Surrogate-model predictions for known or invented materials (not calculations)

1. Er(TeO<sub>3</sub>)Cl in Pnma, (0 0 1) facet, from the bulk band edges: ML-HSE06 hybrid DFT (remark: 4f levels left out) ionization energy 7.88 eV
2. Au<sub>3</sub>AsS<sub>4</sub> in Cmmm, (1 1 0) facet, from the bulk band edges: ML-r2SCAN meta-GGA ionization energy 5.41 eV
3. Ge<sub>2</sub>NCl<sub>5</sub> in P2<sub>1</sub>/c, (0 1 0) facet, from the bulk band edges: ML-r2SCAN+rVV10 ionization energy 8.01 eV
4. NaCaAlSi<sub>2</sub>O<sub>7</sub> in P2<sub>1</sub>, (1 0 0) facet, from the bulk band edges: ML-r2SCAN meta-GGA ionization energy 6.96 eV
5. BaZnF<sub>4</sub> in Pnma, (1 0 1) facet, from the bulk band edges: ML-HSE06 hybrid DFT ionization energy 8.36 eV
6. Ba2ZnF6 in P21/c, (010) surface, from the bulk band edges: ML-HSE06 hybrid DFT ionization energy 8.79 eV
7. In4SeS5 in Pmmn, (001) surface, from the bulk band edges: ML-HSE06 hybrid DFT ionization energy 6.91 eV
8. Tl<sub>2</sub>CeU<sub>3</sub>O<sub>12</sub> in R-3m, (12-32) facet, from the bulk band edges: ML-r2SCAN meta-GGA ionization energy 6.36 eV
9. SrLaMnPO<sub>6</sub> in Pc, (0 1 0) facet, from the bulk band edges: ML-HSE06 hybrid DFT ionization energy 5.80 eV
10. LiAl(NH<sub>2</sub>)<sub>4</sub> in P4/n, (0 0 1) facet, from the bulk band edges: ML-r2SCAN+rVV10 ionization energy 4.88 eV
11. Sm3AsS3 in R3c, (0001) surface, from the bulk band edges: ML-r2SCAN+rVV10 (remark: 4f levels left out) ionization energy 5.30 eV
12. RbCrTe<sub>2</sub> in R-3m, (20-25) facet, from the bulk band edges: ML-HSE06 hybrid DFT ionization energy 3.90 eV
13. Fe<sub>2</sub>GeO<sub>5</sub> in P2<sub>1</sub>/c, (1 0 0) facet, from the bulk band edges: ML-HSE06 hybrid DFT ionization energy 8.30 eV
14. AgMgGaTe<sub>3</sub> in P-1, (0 1 0) facet, from the bulk band edges: ML-HSE06 hybrid DFT ionization energy 5.39 eV
15. CaZn4O5 in I-4m2, (100) surface, from the bulk band edges: ML-HSE06 hybrid DFT ionization energy 6.05 eV
16. Ba<sub>2</sub>ZrSe<sub>4</sub> in P2<sub>1</sub>/m, (0 1 0) facet, from the bulk band edges: ML-r2SCAN+rVV10 ionization energy 5.99 eV
17. Rh2Si4S13 in P-1, (010) surface, from the bulk band edges: ML-HSE06 hybrid DFT ionization energy 6.37 eV
18. Zn<sub>2</sub>V<sub>2</sub>Te<sub>2</sub>O<sub>11</sub> in P2<sub>1</sub>/m, (1 0 0) facet, from the bulk band edges: ML-HSE06 hybrid DFT ionization energy 7.93 eV
19. KYS2 in R-3m, (0001) surface, from the bulk band edges: ML-r2SCAN+rVV10 ionization energy 2.18 eV
20. NiZnF4 in P-1, (001) surface, from the bulk band edges: ML-r2SCAN meta-GGA ionization energy 8.09 eV
21. CsRbGeSe<sub>3</sub> in C2/m, (0 1 0) facet, from the bulk band edges: ML-HSE06 hybrid DFT ionization energy 4.85 eV
22. GdBTeO<sub>6</sub> in P312, (11-22) facet, from the bulk band edges: ML-r2SCAN meta-GGA ionization energy 7.70 eV
23. MnReF<sub>6</sub> in Fm-3m, (1 0 0) facet, from the bulk band edges: ML-r2SCAN+U ionization energy 6.98 eV
24. CsDy<sub>5</sub>S<sub>8</sub> in C2/m, (1 0 1) facet, from the bulk band edges: ML-r2SCAN meta-GGA (remark: 4f levels left out) ionization energy 5.61 eV